# Neural-network predictions

With ML-r2SCAN meta-GGA, we obtain for Pd₂PtGe [P4/mmm] an interband ε2 (1.25 eV) of 38.0.
With ML-r2SCAN meta-GGA, we obtain for Ca₃Ag₄Ho₄ [C2/m] an interband ε2 (1.25 eV) of 24.6.
Calculations on SrNi₁₁Fe [C2/m] with ML-r2SCAN meta-GGA yield an interband ε2 (1.25 eV) of 34.8.
With ML-r2SCAN meta-GGA, we obtain for TiAgAl₂ [P1̄] an interband ε2 (1.25 eV) of 28.8.